| compound | space group | case | theory | remark | (+/0) level relative to the valence band maximum [eV] |
|---|---|---|---|---|---|
| triclinic Ni$_2$Gd$_2$O$_5$ | P-1 | Gd$_\text{i}$ defect | ML-r²SCAN with HSE06 band edges | further charges may be stable | 2.8 |
| orthorhombic VSiF$_8$ | Pmna | v$_\text{F}$ defect | ML-HSE | further charges may be stable | 1.7 |
| tetragonal AlGaCu$_2$Se$_4$ | I-42m | Si$_\text{Ga}$ defect | ML-r²SCAN with HSE06 band edges | further charges may be stable | 1.4 |
| Ra2GeF8 | C2/m | Ge on F's site | ML-DD-RSH-CAM | further charges may be stable | 6.6 |
| KNdS2 | R-3m | Cl on S's site | ML-r²SCAN+rVV10 with HSE06 band edges | further charges may be stable; 4f levels left out | 3.0 |
| NaPtSbS3 | P212121 | Sr on Na's site | ML-r²SCAN with HSE06 band edges | further charges may be stable | 1.9 |
| cubic Bi$_2$O$_3$ | Fd-3m | O$_\text{i}$ defect | ML-r²SCAN with HSE06 band edges | further charges may be stable | 0.8 |
| orthorhombic NbCu$_2$KSe$_4$ | Ama2 | Cl$_\text{Se}$ defect | ML-HSE | further charges may be stable | 1.4 |